Machine-learning estimates, not calculations

Zr₂Si(001) (I4/mcm)/TmN(100) (Fm3̄m) | ML-r²SCAN+rVV10 (remark: this method failed a lab check: work of separation) | interfacial work of separation 2.99 J/m^2
Rb₂S(110) (Fm3̄m)/YAlO₃(001) (Pnma) | ML-r²SCAN+rVV10 | interfacial work of separation 0.78 J/m^2
Sr₃SnO(100) (Pm3̄m)/AgGaS₂(101) (I4̄2d) | ML-r²SCAN+rVV10 (remark: this method failed a lab check: work of separation) | interfacial work of separation 1.59 J/m^2
Pd₃Sn(110) (Pm3̄m)/Na₃OCl(110) (Pm3̄m) | ML-r²SCAN+rVV10 (remark: this method failed a lab check: work of separation) | interfacial work of separation 1.03 J/m^2